Estimates, from a fitted model

For each compound: ML-estimated lattice parameter a [ångströms]; ML-estimated highest zone-centre phonon frequency [cm-1]; ML-estimated coefficient of thermal conductivity [W/(m K)]; ML-estimated melting point T_m [K]
NdMn2SiP (I4/mmm, #139) is 4.34, 425, 4.0, 1704
LiLuPb (P-6m2, #187) is 5.44, 278, 2.8, 1367
LaAu4As3 (P4/nmm, #129) is 5.36, 189, 10, 1200
BaCu2P2 (I4/mmm) is 4.03, 301, 14, 1404
YbTi3O2 (P63/mmc, #194) is 4.03, 473, 6.0, 2092
Na3Sb2Zn3 (R-3m, #166) is 4.60, 216, 1.4, 887
KZn7 (R-3m) is 10.0, 232, 31, 836
Sn2Te (P63/mmc, #194) is 4.73, 129, 10, 714
TiOCl4 (P63/m) is 9.8, 835, 1.5, 370
TbCuGe0.85Si0.15 (P-62m, #189) is 5.42, 267, 6.3, 1612
Sc0.25Lu0.75Ti2Ga4 (I4/mmm, #139) is 7.4, 297, 15, 1520
VSi4Mo (P6/mmm, #191) is 4.00, 447, 22, 1972
KLiCuS2 (I4/mmm, #139) is 3.96, 417, 3.4, 1001
Ba2SbOsO6 (Fm-3m, #225) is 7.9, 739, 2.6, 1748
EuMg2Mn2 (I4/mmm, #139) is 5.84, 269, 3.6, 1047
Sr(ScSe2)2 (Fd-3m, #227) is 10.4, 271, 1.9, 1721